Surrogate-model predictions for materials that may not exist

Na4Zr3O8 (P4132, No. 213)
functional: ML-r²SCAN shifted to the HSE06 gap
direct absorption coefficient at 589 nm: 0 per μm

Cs2PbCdF6 (Fm-3m)
functional: ML-r²SCAN shifted to the HSE06 gap
direct absorption coefficient at 589 nm: 0 per μm

Li2MoO3(CO3) (P21/c, No. 14)
functional: ML-r²SCAN shifted to the HSE06 gap
direct absorption coefficient at 589 nm: 0 per μm

Rb3NaAs2O5 (Cm)
functional: ML-r²SCAN shifted to the HSE06 gap
direct absorption coefficient at 589 nm: 0 per μm

GeSe (germanium monoselenide) (P63mc, No. 186)
functional: ML-r²SCAN+rVV10 shifted to the HSE06 gap
direct absorption coefficient at 589 nm: 10 per μm

Cu2BeGeS4 (I-4, No. 82)
functional: ML-r²SCAN+rVV10 shifted to the HSE06 gap
direct absorption coefficient at 589 nm: 0 per μm

Pb2Bi2Se5 (P-3m1, No. 164)
functional: ML-r²SCAN+rVV10 shifted to the HSE06 gap
direct absorption coefficient at 589 nm: 23 per μm

CoFe3(AsO4)4 (Pm, No. 6)
functional: ML-r²SCAN+U shifted to the HSE06 gap
direct absorption coefficient at 589 nm: 0 per μm

SrCoPaO5 (C2/c, No. 15)
functional: ML-r²SCAN+U shifted to the HSE06 gap
direct absorption coefficient at 589 nm: 0 per μm

AgAuSiSe3 (P21/c, No. 14)
functional: ML-r²SCAN+rVV10 shifted to the HSE06 gap
direct absorption coefficient at 589 nm: 0 per μm

Ac2PH2I (P-3m1, No. 164)
functional: ML-r²SCAN shifted to the HSE06 gap
direct absorption coefficient at 589 nm: 0 per μm

NbV2MoO6 (C2/c, No. 15)
functional: ML-r²SCAN+U shifted to the HSE06 gap
direct absorption coefficient at 589 nm: 13 per μm

AgBiGe2O6 (P-62c, No. 190)
functional: ML-r²SCAN shifted to the HSE06 gap
direct absorption coefficient at 589 nm: 0 per μm

Sc2SeF4 (P42/mnm, No. 136)
functional: ML-r²SCAN shifted to the HSE06 gap
direct absorption coefficient at 589 nm: 0 per μm

SnFeP2O6F2 (P21/c, No. 14)
functional: ML-r²SCAN+U shifted to the HSE06 gap
direct absorption coefficient at 589 nm: 0 per μm

Li3RaP2 (C2/m, No. 12)
functional: ML-r²SCAN shifted to the HSE06 gap
direct absorption coefficient at 589 nm: 6 per μm

Sr6LaAl(BO3)6 (R-3, No. 148)
functional: ML-r²SCAN shifted to the HSE06 gap
direct absorption coefficient at 589 nm: 0 per μm

SnTaO3N (Cm)
functional: ML-r²SCAN shifted to the HSE06 gap
direct absorption coefficient at 589 nm: 0 per μm

Sr2ScPaO6 (P21/c)
functional: ML-r²SCAN shifted to the HSE06 gap
direct absorption coefficient at 589 nm: 0 per μm

Sn4H9C2N5O4 (P21, No. 4)
functional: ML-r²SCAN shifted to the HSE06 gap with spin–orbit coupling
direct absorption coefficient at 589 nm: 0 per μm

Ac2GeBr2 (R-3m, No. 166)
functional: ML-r²SCAN+rVV10 shifted to the HSE06 gap
direct absorption coefficient at 589 nm: 20 per μm

Ca2InOsSe6 (P21/c, No. 14)
functional: ML-r²SCAN shifted to the HSE06 gap
direct absorption coefficient at 589 nm: 31 per μm

Be3B7O13F (R3c)
functional: ML-r²SCAN shifted to the HSE06 gap
direct absorption coefficient at 589 nm: 0 per μm

CsYTe2 (R-3m, No. 166)
functional: ML-r²SCAN+rVV10 shifted to the HSE06 gap
direct absorption coefficient at 589 nm: 0 per μm

RbLuHg2Se4 (I222, No. 23)
functional: ML-r²SCAN+rVV10 shifted to the HSE06 gap
direct absorption coefficient at 589 nm: 0 per μm

Fr2CaSnBr6 (Fm-3m)
functional: ML-r²SCAN+rVV10 shifted to the HSE06 gap
direct absorption coefficient at 589 nm: 0 per μm

Na3Nb2GeSe4S10 (P2/m, No. 10)
functional: ML-r²SCAN+rVV10 shifted to the HSE06 gap
direct absorption coefficient at 589 nm: 3 per μm

Ba3In2(AsO4)4 (P21/c, No. 14)
functional: ML-r²SCAN shifted to the HSE06 gap
direct absorption coefficient at 589 nm: 0 per μm

UO2(SO4) (uranyl sulfate) (P21/c, No. 14)
functional: ML-r²SCAN shifted to the HSE06 gap with spin–orbit coupling
direct absorption coefficient at 589 nm: 0 per μm

C14H14N4O7 (P21)
functional: ML-r²SCAN+rVV10 shifted to the HSE06 gap
direct absorption coefficient at 589 nm: 0 per μm

H17C20IN4O3 (Cm, No. 8)
functional: ML-r²SCAN+rVV10 shifted to the HSE06 gap
direct absorption coefficient at 589 nm: 0 per μm

CdIrTaO6 (P42nm, No. 102)
functional: ML-r²SCAN shifted to the HSE06 gap
direct absorption coefficient at 589 nm: 19 per μm